ML-DFT (r2SCAN) gives In in Ni at 900 K a ΔG_seg at grain boundaries of -0.72 eV.
ML-DFT (r2SCAN) predicts that a solid solution of lead in rhodium at a temperature of 650 K has a ΔG_seg at grain boundaries of -0.87 eV.
ML-DFT (r2SCAN) predicts that a solid solution of beryllium in nickel at a temperature of 450 K has a ΔG_seg at grain boundaries of -0.39 eV.
ML-DFT (r2SCAN) predicts that Pd in Ti at 500 K has a ΔG_seg at grain boundaries of -0.33 eV.
ML-DFT (r2SCAN) gives a solid solution of carbon in tungsten at a temperature of 900 K a ΔG_seg at grain boundaries of -2.78 eV.
ML-DFT (r2SCAN) gives Mn in Cu at 700 K a ΔG_seg at grain boundaries of -0.23 eV.
ML-DFT (r2SCAN) gives a solid solution of chromium in nickel at a temperature of 500 K a ΔG_seg at grain boundaries of -0.19 eV.
ML-DFT (r2SCAN) gives a solid solution of tellurium in copper at a temperature of 400 K a ΔG_seg at grain boundaries of -0.97 eV.
ML-DFT (r2SCAN) predicts that a solid solution of selenium in silver at a temperature of 900 K has a ΔG_seg at grain boundaries of -0.30 eV.
ML-DFT (r2SCAN) predicts that a solid solution of molybdenum in aluminum at a temperature of 850 K has a ΔG_seg at grain boundaries of -0.33 eV.
ML-DFT (r2SCAN) predicts that a solid solution of rhodium in copper at a temperature of 700 K has a ΔG_seg at grain boundaries of -0.13 eV.
ML-DFT (r2SCAN) predicts that a solid solution of germanium in palladium at a temperature of 900 K has a ΔG_seg at grain boundaries of -0.58 eV.
ML-DFT (r2SCAN) predicts that K in hcp Co at 600 K has a ΔG_seg at grain boundaries of -1.75 eV.
ML-DFT (r2SCAN) gives a solid solution of sodium in silver at a temperature of 450 K a ΔG_seg at grain boundaries of -0.28 eV.
ML-DFT (r2SCAN) gives Ga in hcp Co at 500 K a ΔG_seg at grain boundaries of -0.17 eV.
ML-DFT (r2SCAN) predicts that a solid solution of selenium in molybdenum at a temperature of 700 K has a ΔG_seg at grain boundaries of -1.45 eV.
ML-DFT (r2SCAN) gives a solid solution of phosphorus in nickel at a temperature of 900 K a ΔG_seg at grain boundaries of -1.00 eV.
ML-DFT (r2SCAN) predicts that a solid solution of lanthanum in platinum at a temperature of 700 K has a ΔG_seg at grain boundaries of -1.38 eV.
ML-DFT (r2SCAN) predicts that a solid solution of chromium in silver at a temperature of 550 K has a ΔG_seg at grain boundaries of -0.04 eV.
ML-DFT (r2SCAN) gives a solid solution of chlorine in aluminum at a temperature of 900 K a ΔG_seg at grain boundaries of -1.38 eV.
ML-DFT (r2SCAN) gives Ta in Ru at 400 K a ΔG_seg at grain boundaries of -0.26 eV.
ML-DFT (r2SCAN) predicts that a solid solution of phosphorus in rhodium at a temperature of 500 K has a ΔG_seg at grain boundaries of -1.50 eV.
ML-DFT (r2SCAN) predicts that Ge in W at 600 K has a ΔG_seg at grain boundaries of -1.51 eV.
ML-DFT (r2SCAN) predicts that a solid solution of tin in silver at a temperature of 750 K has a ΔG_seg at grain boundaries of -0.13 eV.
ML-DFT (r2SCAN) predicts that a solid solution of rhenium in nickel at a temperature of 750 K has a ΔG_seg at grain boundaries of -0.16 eV.
ML-DFT (r2SCAN) predicts that a solid solution of indium in molybdenum at a temperature of 450 K has a ΔG_seg at grain boundaries of -0.95 eV.
ML-DFT (r2SCAN) predicts that C-doped hcp-Co at 750 K has a ΔG_seg at grain boundaries of -0.55 eV.
ML-DFT (r2SCAN) gives a solid solution of nitrogen in gold at a temperature of 800 K a ΔG_seg at grain boundaries of -0.30 eV.
ML-DFT (r2SCAN) gives Pb in Rh at 550 K a ΔG_seg at grain boundaries of -0.89 eV.
ML-DFT (r2SCAN) gives a solid solution of magnesium in copper at a temperature of 600 K a ΔG_seg at grain boundaries of -0.46 eV.
ML-DFT (r2SCAN) predicts that Sn in W at 800 K has a ΔG_seg at grain boundaries of -1.52 eV.
ML-DFT (r2SCAN) predicts that F in Au at 500 K has a ΔG_seg at grain boundaries of -0.47 eV.